Calculated results with some random noise added

approximate HSE06 run on wurtzite AlN [P63mc], Fe on Al's site finished: (0/−) thermodynamic transition level above the valence band edge = 3.86 eV
approximate HSE06 run on α-quartz silica [P3_221], Mg-on-Si substitution paired with a F-on-O substitution (remark: the host may rearrange around F_O–Mg_Si(+1)) finished: (+/0) thermodynamic transition level above the valence band edge = 1.72 eV
approximate HSE06 run on diamond cubic Si [Fd-3m], As on Si's site next to Zn on Si's site finished: (+/0) thermodynamic transition level above the valence band edge = 0.14 eV
approximate HSE06 run on HfZrO4 (HZO) [Pc], Y-on-Hf substitution paired with a N-on-O substitution, ordered mixed crystal (remark: N_O–Y_Hf(+1) is lower with its parts further apart) finished: (2+/+) thermodynamic transition level above the valence band edge = 1.7 eV